According to ML-DFT (r2SCAN), the B$_{4}$Ba$_{3}$Be$_{4}$O$_{21}$Si$_{4}$(110) surface (space group No. 7) has a surface energy per unit area of 1.1 J/m².